Q: What does ML-DFT-r2SCAN give for intermetallic Ca₂IrCu₃Al₄ in P4̄m2, #115?
A: The √⟨v_F²⟩ is 6.1 ×10⁵ m/s.